Machine-learning estimates, not calculations

Te_{O}-N_{O} in monoclinic hafnium oxide was studied in estimated HSE06 (remark: shallow levels aren't counted), where its trap level Et − Ev (5+/3+) equals 1.17 eV.

Within ML-predicted HSE06, B on Al's site next to a vacancy of Al in α-Al2O3 (R-3c) (remark: shallow levels aren't counted) is found to have a trap level Et − Ev (2-/3-) of 2.33 eV.

Within surrogate HSE06, Pt_{Si}-Pd_{Si} in silicon (Si) (remark: shallow levels aren't counted) is found to have a trap level Et − Ev (0/-) of 0.83 eV.

Within surrogate HSE06, O_{i}-S_{O} in monoclinic zirconia (remark: shallow levels aren't counted) is found to have a trap level Et − Ev (2+/0) of 2.54 eV.

Within surrogate HSE06, V_{O}-F_{O} in magnesium oxide (MgO) (remark: shallow levels aren't counted) is found to have a trap level Et − Ev (3+/2+) of 2.22 eV.

Mn on Al's site next to P on N's site in wurtzite AlN (P63mc) was studied in ML-predicted HSE06 (remark: shallow levels aren't counted), where its trap level Et − Ev (+/0) equals 1.55 eV.

H_{i}-Co_{i} in rutile germanium dioxide (P42/mnm, tetragonal) was studied in ML-predicted HSE06 (remark: shallow levels aren't counted), where its trap level Et − Ev (2+/0) equals 3.59 eV.

Within ML-HSE06, Sc_{Si}-Hf_{Si} in alpha-quartz silica (remark: shallow levels aren't counted) is found to have a trap level Et − Ev (0/-) of 1.92 eV.

Within ML-HSE06, Cr_{i}-V_{Ga} in gallium arsenide (GaAs) (remark: shallow levels aren't counted) is found to have a trap level Et − Ev (-/2-) of 1.11 eV.

Within estimated HSE06, Zn_{Sn}-Mo_{Sn} in rutile tin dioxide (P42/mnm, tetragonal) (remark: shallow levels aren't counted) is found to have a trap level Et − Ev (+/0) of 0.55 eV.

Mg_{Si}-In_{C} in 4H-silicon carbide (P63mc, hexagonal) was studied in ML-HSE06 (remark: shallow levels aren't counted), where its trap level Et − Ev (+/0) equals 0.98 eV.

Within ML-predicted HSE06, Cu_{i}-Co_{i} in cubic carbon (C) (Fd-3m, cubic) (remark: shallow levels aren't counted) is found to have a trap level Et − Ev (0/-) of 5.06 eV.

Be_{Y}-As_{O} in bixbyite yttrium oxide was studied in ML-predicted HSE06 (remark: shallow levels aren't counted), where its trap level Et − Ev (-/2-) equals 3.38 eV.

Within estimated HSE06, W on Sr's site next to a vacancy of Sr in tetragonal SrTiO3 (I4/mcm) (remark: shallow levels aren't counted) is found to have a trap level Et − Ev (2+/+) of 1.97 eV.

Within ML-estimated HSE06, C_{O}-As_{Zn} in zinc oxide (ZnO) (remark: shallow levels aren't counted) is found to have a trap level Et − Ev (+/0) of 2.03 eV.

K_{i}-Be_{Hf} in monoclinic ordered Hf0.5Zr0.5O2 (Pc, monoclinic) (ordered alloy) was studied in ML-predicted HSE06 (remark: shallow levels aren't counted), where its trap level Et − Ev (+/-) equals 1.13 eV.

Within surrogate HSE06, Y_{Ga}-Fe_{Ga} in gallium nitride (GaN) (remark: shallow levels aren't counted) is found to have a trap level Et − Ev (+/0) of 0.06 eV.

Within ML-HSE06, Cl_{i}-Fe_{Ga} in β-gallium oxide (C2/m, monoclinic) (remark: shallow levels aren't counted) is found to have a trap level Et − Ev (+/0) of 2.54 eV.

Sr_{Sc}-Al_{Sc} in cubic scandium oxide (Ia-3, cubic) was studied in ML-predicted HSE06 (remark: shallow levels aren't counted), where its trap level Et − Ev (+/0) equals 0.79 eV.